Estimates, from a fitted model

ML-estimated Poisson's ratio
Sn-Ag compound Sn₀.₇Ag₀.₃ = 0.37
Tm₃Si₂Cl₃S₇ = 0.28
MnCrNi₂Sb₂ (manganese chromium nickel antimonide) = 0.29
HoO6Tb3 = 0.29
Mg-Tl compound Mg₀.₇Tl₀.₃ (P6₃/mmc, hexagonal) = 0.34
Na-Nb compound NaNb₂ = 0.32
TiNb4SiN4 = 0.26
RhSi2 = 0.37
Er-Nb compound Er₀.₉₇Nb₀.₀₃ = 0.24
La₀.₄₂Ho₂.₅₈NbO₇ (lanthanum holmium niobium oxide) = 0.27
SnTe₀.₄S₀.₆ = 0.28
YbAlNi4 = 0.30
Cr₂O (chromium oxide) = 0.30
ScMn₂B₂ (scandium manganese boride) (Cmmm, orthorhombic) = 0.18
BaMn₁.₀₃Fe₀.₉₇As₂ (barium manganese iron arsenide) = 0.25
SZr₃ = 0.31
F2 = 0.27
HfTi4B4N = 0.17
Mn-Nb-Yb compound MnNbYb₂ = 0.28
C₄Rh (R-3m, rhombohedral) = 0.28
Pr-V compound PrV₂ = 0.37
Ba0.42Ni4Sb9.1Sn2.9 = 0.27
HfTi₄P₄N = 0.24
Er-Sc compound Er₀.₉₇Sc₀.₀₃ = 0.24
Yb₆MgSiO₁₂ = 0.29
Ti₂BSe = 0.21
Ti₃Si₀.₃Ge₀.₇C₂ = 0.20
Cu2Ga0.14Ge0.86Se3 = 0.27
Nb-Ir-Pd compound NbIrPd = 0.29
SrBaF4 = 0.30
Ti4GaN3 = 0.22
Mn₉AlSiNiN₅ = 0.26